compound & functional & remark & predicted optical gap E$_{opt}$ from Tauc extrapolation [eV] \\
\hline
amorphous TiO$_{2}$-Y$_{2}$O$_{3}$ (molar ratio 95.8:4.2) & ML-r2SCAN with HSE06's shift & a learned potential made the glass; this method failed a lab check & 4.04 \\
amorphous SiO$_{2}$–Na$_{2}$O–Y$_{2}$O$_{3}$–WO$_{3}$ (80.9 mol% SiO$_{2}$, 8.4 mol% Na$_{2}$O, 3.9 mol% Y$_{2}$O$_{3}$, 6.7 mol% WO$_{3}$) & ML-r2SCAN with HSE06's shift & a learned potential made the glass; this method failed a lab check & 5.27 \\
amorphous Ge$_{38}$Te$_{23}$Se$_{22}$P$_{17}$ & ML-r2SCAN with HSE06's shift & a learned potential made the glass; this method failed a lab check & 0.58 \\
amorphous Mn75Zn25 oxide & ML-r2SCAN with HSE06's shift & a learned potential made the glass; this method failed a lab check & 3.57 \\
amorphous Ga$_{2}$O$_{3}$-Ta$_{2}$O$_{5}$ (molar ratio 89:11) & ML-r2SCAN with HSE06's shift & a learned potential made the glass; this method failed a lab check & 3.94 \\
amorphous Se$_{34}$As$_{27}$S$_{25}$Nd$_{14}$ & ML-r2SCAN with HSE06's shift & a learned potential made the glass; this method failed a lab check & 1.81 \\
amorphous Si65Ca25La10 oxynitride with 55% N & ML-r2SCAN with HSE06's shift & a learned potential made the glass; this method failed a lab check & 4.63 \\
amorphous Se$_{69}$Ti$_{25}$S$_{6}$ & ML-r2SCAN with HSE06's shift & a learned potential made the glass; this method failed a lab check & 1.53 \\
amorphous Al$_{0.67}$B$_{0.33}$O$_{0.1}$N$_{0.93}$ & ML-r2SCAN with HSE06's shift & a learned potential made the glass; this method failed a lab check & 4.22 \\
amorphous Bi$_{2}$O$_{3}$–Nb$_{2}$O$_{5}$ (73 mol% Bi$_{2}$O$_{3}$, 27 mol% Nb$_{2}$O$_{5}$) & ML-r2SCAN with HSE06's shift & a learned potential made the glass; this method failed a lab check & 3.45 \\
amorphous Si73In23Ba4 oxide & ML-r2SCAN with HSE06's shift & a learned potential made the glass; this method failed a lab check & 4.61 \\
amorphous Te$_{60}$Ge$_{21}$Sb$_{10}$As$_{9}$ & ML-r2SCAN with HSE06's shift & a learned potential made the glass; this method failed a lab check & 0.59 \\